Output of a DFT surrogate

With ML-r²SCAN+rVV10 shifted to the HSE06 gap, we obtain for MoWTiO₈ (P3m1) an ordinary-ray index of refraction at a wavelength of 589 nm of 2.3.
With ML-r2SCAN, we obtain for Pt₄YCaSi₄ (P4mm) an imaginary part of the interband dielectric function at 0.75 eV of 48.
Calculations on Bi₂C (Pnnm) with ML-r2SCAN yield a single-crystal elastic constant C44 of 7 GPa.
Calculations on Ru₃Sn (Pmm2) with ML-r²SCAN+rVV10 yield a cohesive energy with SOC of 5.5 eV atom⁻¹.